Predictions of a model fitted to DFT for known or invented materials (not calculations):

With ML-DFT (r2SCAN), we obtain for Hf₂PdPt₃Al₄ in P-4m2 a reflectance (λ = 450 nm) of 44.0 %. Calculations on Y₄ZnTe₃ in Cmmm with ML-r2SCAN+rVV10 yield a Poisson's ratio (μ) of 0.268.